Surrogate-model predictions

ML-DFT-HSE06 gives a Ca-on-Hf substitution next to a Si-on-Hf substitution (Ca_Hf–Si_Hf) in polar orthorhombic hafnia (Pca2₁) (remark: shallow levels aren't counted) a (2-/4-) transition level above the valence band of 5.42 eV.